# Approximate values from a learned model for possibly hypothetical materials

[an ML model of a dielectric-dependent hybrid + spin-orbit coupling] SrTi0.75Ge0.25O3/KTaO3 heterojunction on SrZr0.5Sn0.5O3(001) (remark: this method failed a lab check): electron barrier from the first layer into the second = 0.0 eV
[an ML model of a dielectric-dependent hybrid + spin-orbit coupling] β-Al1.5In0.25Ga0.25O3/β-Al0.75In0.25GaO3 heterojunction on β-Al0.25Ga1.75O3(001) (remark: this method failed a lab check): electron barrier from the first layer into the second = -0.4 eV